Output of a DFT surrogate (not calculations).

Ba3H7CoNO7 [P212121, no. 19] by ML-r²SCAN+U+rVV10 shifted to the HSE06 gap → zero-frequency electronic refractive index 1.72
Mg2VN3 [C2/c] by ML-r²SCAN shifted to the HSE06 gap → zero-frequency electronic refractive index 2.83
strontium cobalt sulfide (SrCo2S3) [Cmcm, no. 63] by ML-r²SCAN shifted to the HSE06 gap → zero-frequency electronic refractive index 2.56
silver lithium thallium chloride (Ag3Li2TlCl6) [C2/m, no. 12] by ML-r²SCAN+rVV10 shifted to the HSE06 gap → zero-frequency electronic refractive index 1.96
cesium yttrium uranium sulfide (Cs3Y2US6) [C2/m, no. 12] by ML-r²SCAN+rVV10 shifted to the HSE06 gap → zero-frequency electronic refractive index 2.38
LaSbS3 [P21/c, no. 14] by ML-r²SCAN+rVV10 shifted to the HSE06 gap → zero-frequency electronic refractive index 2.70
La2P2NO6F9 [Cm] by ML-r²SCAN+rVV10 shifted to the HSE06 gap → zero-frequency electronic refractive index 1.519
magnesium aluminum fluoride (MgAl2F8) [P-3m1, no. 164] by ML-r²SCAN+rVV10 shifted to the HSE06 gap → zero-frequency electronic refractive index 1.370